Estimated by a model fitted to DFT

zinc-blende ZnSe in #216, As hopping between interstitial positions, +1 charge state by ML-estimated HSE → migration barrier 0.65 eV
Si in Fd-3m, In migration by the interstitial mechanism, diamond-cubic, charge -1 by estimated r²SCAN → migration barrier 0.98 eV
4H-carborundum in #186, Y hopping between interstitial positions, +3 charge state by ML-predicted HSE → migration barrier 2.68 eV
hexagonal lanthanum sesquioxide in #164, Cl hopping between interstitial positions, +3 charge state by ML-predicted HSE → migration barrier 1.69 eV
orthorhombic disilicon dinitride oxide in #36, Mn hopping between interstitial positions, +1 charge state by surrogate r²SCAN → migration barrier 0.34 eV
zinc-blende gallium monoarsenide in #216, V_As-mediated F_As diffusion, +3 charge state by ML-r²SCAN → migration barrier 2.25 eV
rutile titanium(IV) oxide in #136, V_Ti-mediated Ta_Ti diffusion, -3 charge state by ML-predicted r²SCAN → migration barrier 2.45 eV
wurtzite aluminium nitride in #186, Mn hopping between interstitial positions, +3 charge state by surrogate HSE → migration barrier 2.13 eV
zircon-type ZrSiO4 in #141, Hf hopping between interstitial positions, +2 charge state by ML-predicted r²SCAN → migration barrier 0.62 eV
Y2O3 in Ia-3, F migration by the interstitial mechanism, bixbyite, charge +1 by estimated r²SCAN → migration barrier 1.98 eV
Al2O3 in C2/m, I migration by the vacancy mechanism, θ-phase, on O's site, paired with a vacancy of O, charge +1 by ML-predicted r²SCAN → migration barrier 4.28 eV
GeO2 in P42/mnm, vanadium migration by the interstitial mechanism, rutile, charge +1 by estimated HSE → migration barrier 0.94 eV